Estimates, from a fitted model

ML-estimated electron work function [eV]
Ta2SiO4 = 4.08
NiC0.9504N0.0096 = 4.99
SbTeCl (space group P6_3mc, no. 186) = 5.29
Ne0.97Zr0.03 = 4.71
Ga7Pt5 = 4.64
BaB4 (space group P4/mbm) = 2.78
FeBiBr6 (space group P-1, no. 2) = 5.30
CaO6 = 5.51